Within ML-r2SCAN with HSE06 band edges, the NbB2–AlGaN2 (10-10) interface (remark: this method failed a lab check) is found to have an electron injection barrier of 1.64 eV. Within ML-DFT (r2SCAN), Ca2NF (space group #160) is found to have a mh* of 7.8 m_e.